Properties predicted by machine learning for materials that may not exist.

* Ag$_{2}$Hg$_{3}$Mn$_{8}$O$_{22}$U$_{3}$ [P-1]: ML-r²SCAN+U predicted smallest valence-to-conduction band separation at the same k-point 0.70 eV
* K10Be10Te6Se5S4 [Cmc21]: ML-HSE06 hybrid DFT predicted smallest valence-to-conduction band separation at the same k-point 3.34 eV
* Au$_{2}$Ca$_{3}$N$_{8}$Sr$_{5}$Zn [P-1]: ML-r2SCAN meta-GGA predicted smallest valence-to-conduction band separation at the same k-point 1.10 eV
* BaTi2O5 [C2]: ML-HSE06 hybrid DFT predicted smallest valence-to-conduction band separation at the same k-point 3.94 eV